{"formula": "monoclinic Cd3MnTe4", "sg": "P2_1/m", "case": "at a temperature of 300 K", "xc": "ML-DFT (r2SCAN)", "thermal diffusivity α (lattice only) [mm²/s]": 2.26}
{"formula": "monoclinic I2N2Th", "sg": "C2/m", "case": "at a temperature of 300 K", "xc": "ML-r2SCAN+rVV10", "thermal diffusivity α (lattice only) [mm²/s]": 2.00}
{"formula": "rhombohedral Mg3O6Te", "sg": "R3", "case": "at a temperature of 300 K", "xc": "ML-r2SCAN+U", "thermal diffusivity α (lattice only) [mm²/s]": 4.2}
{"formula": "orthorhombic O5PTa", "sg": "Pna2_1", "case": "at a temperature of 300 K", "xc": "ML-DFT (r2SCAN)", "thermal diffusivity α (lattice only) [mm²/s]": 0.96}
{"formula": "MgB5O7F3", "sg": "Cmc21", "case": "at 300 K", "xc": "ML-DFT (r2SCAN)", "thermal diffusivity α (lattice only) [mm²/s]": 1.65}
{"formula": "SrPtAs2O5", "sg": "Cm", "case": "at 300 K", "xc": "ML-DFT (r2SCAN)", "thermal diffusivity α (lattice only) [mm²/s]": 0.99}
{"formula": "monoclinic C14H16N2", "sg": "P2_1/c", "case": "at a temperature of 300 K", "xc": "ML-DFT (r2SCAN)", "thermal diffusivity α (lattice only) [mm²/s]": 0.99}
{"formula": "In2UN4", "sg": "Fd-3m", "case": "at 300 K", "xc": "ML-DFT (r2SCAN)", "thermal diffusivity α (lattice only) [mm²/s]": 5.4}
{"formula": "Na2ZrSO3", "sg": "P2/m", "case": "at 300 K", "xc": "ML-r2SCAN+rVV10", "thermal diffusivity α (lattice only) [mm²/s]": 1.29}
{"formula": "triclinic Be2N4SiSn", "sg": "P-1", "case": "at a temperature of 300 K", "xc": "ML-DFT (r2SCAN)", "thermal diffusivity α (lattice only) [mm²/s]": 12.9}
{"formula": "Sn3ZrO8", "sg": "I-42m", "case": "at 300 K", "xc": "ML-DFT (r2SCAN)", "thermal diffusivity α (lattice only) [mm²/s]": 3.85}
{"formula": "TiSi5Te6O6", "sg": "P1", "case": "at 300 K", "xc": "ML-r2SCAN+U", "thermal diffusivity α (lattice only) [mm²/s]": 1.80}
{"formula": "rhombohedral LaRb2S8ScTeY2", "sg": "R3", "case": "at a temperature of 300 K", "xc": "ML-r2SCAN+rVV10", "thermal diffusivity α (lattice only) [mm²/s]": 0.91}
{"formula": "orthorhombic Ge4K3Na", "sg": "Pnma", "case": "at a temperature of 300 K", "xc": "ML-DFT (r2SCAN)", "thermal diffusivity α (lattice only) [mm²/s]": 0.356}
{"formula": "orthorhombic GaIn7Se12", "sg": "Cmc2_1", "case": "at a temperature of 300 K", "xc": "ML-r2SCAN+rVV10", "thermal diffusivity α (lattice only) [mm²/s]": 0.77}
{"formula": "trigonal BaFeIO6", "sg": "P312", "case": "at a temperature of 300 K", "xc": "ML-r2SCAN+U", "thermal diffusivity α (lattice only) [mm²/s]": 2.41}